Estimates, from a fitted model

For each compound: ML-estimated bulk modulus [gigapascals]; ML-estimated total thermal conductivity [W/m·K]; ML-estimated θ_D [K]
magnesium tin oxide (Mg0.92Sn0.08O): 148 7.8 792
strontium manganese sulfide (SrMnS3): 53 1.22 302
gold(III) selenide: 32.3 1.28 149
rhombohedral rhenium molybdenum boride (Re0.09Mo0.91B2) [R-3m, rhombohedral]: 299 48.9 770
RbO1.25Al0.75: 49.6 1.66 303
Ni3.04Al0.88Nb0.0008Ta0.0792 intermetallic: 182 21.2 460
P3O5: 13.5 4.49 281
cubic yttrium carbide (YC6) [Pm-3m, cubic]: 144 47.9 548
CaIn3Sb3Mo3: 79 2.11 242
Sr0.79Al0.21: 18.1 0.88 169
Ho4Zr2ZnGe9N14: 130 3.49 453
hexagonal ZrNbFe intermetallic [P6_3/mmc, hexagonal]: 151 10.0 320
AsGa6: 55 17.0 268
MoNbFe intermetallic: 235 14.7 401
Ca0.5Mg0.987Fe0.01Mn0.002Si2O6.501 [R-3]: 134 5.7 682
Mn3Ge2: 90 5.8 386